{"compound": "Sc-Hf-Fe-La compound ScHfFeLa", "space_group": "F-43m, No. 216", "method": "ML-r2SCAN", "mean interband ε2 from 800 to 2500 nm": 40.5}